Be5Co5La2 [Pmmm] by ML-r²SCAN => quasi-static Q_LSPR (−ε1/ε2) at 633 nm 0.1